Q: What does ML-DFT-HSE06 give for CdIn6I8 (#148)?
A: The estimated band gap is 2.4 eV.

Task: estimate the ML-DFT-HSE06 result for YNb3O9 (#12).
Answer: estimated band gap 3.5 eV

Q: What does ML-GW (G0W0@r2SCAN) give for Rb7GaP8O24 (#1)?
A: The estimated band gap is 8.3 eV.

Q: What does ML-DFT-HSE06 give for HfTa15B3Mo7Se14 (#164)?
A: The estimated band gap is 0.0 eV.

Task: estimate the ML-DFT-HSE06 result for CaCuN4O12 (#15).
Answer: estimated band gap 4.2 eV

Task: estimate the ML-DFT-HSE06 result for K6BaBr8 (#225).
Answer: estimated band gap 5.8 eV

Task: estimate the ML-HSE06+D3 result for Cr10Fe2CoSi5 (P212121).
Answer: estimated band gap 0.0 eV

Task: estimate the ML-DFT-HSE06 result for Sr7Cu8VO16 (#44).
Answer: estimated band gap 0.4 eV